Estimates, from a fitted model

# ML-estimated formation enthalpy [eV/atom]; ML-estimated Young's modulus [GPa]; ML-estimated total thermal conductivity [W/mK]
TeI2: -0.09 19.4 0.85
O5Si2: -2.80 87 7.7
AsLiRb₂S₄: -1.02 20.8 1.03
TlNa$_{3}$N$_{2}$: 0.01 63 3.27
Pd$_{4}$Fe: -0.12 170 44.0
K2SnF6: -2.98 34.3 2.62
Rh$_{2}$GaMn: -0.63 192 20.6
Cu$_{3}$Ca$_{4}$F$_{14}$: -3.25 103 3.34